# Machine-learning estimates for possibly hypothetical materials (not simulated directly)

crystal	space group	method	static dielectric constant
Al2 As4 Ca3	P2<sub>1</sub>/c, #14	ML-DFT-r2SCAN	17
Cr1 O6 V2	P-1, #2	ML-r2SCAN+U and HSE06	11
Cl9 Mn1 Na1 Ta1	C2/c, #15	ML-r2SCAN and r2SCAN+rVV10	7
Er1 Nd1 O8 V2	I-4m2, #119	ML-DFT-r2SCAN	12